Estimates for ideal, clean interfaces

* P-6m2 WC(10-10) on P6/mmm AlB2(10-11): surrogate r2SCAN+rVV10 work of interfacial separation 3.31 J/m²
* Pt (001)/Mo-terminated SrMoO3 (001) interface: surrogate r2SCAN+rVV10 (remark: this method has passed no lab check, and failed one on pairs that react) work of separation (WoS) 2.56 J/m²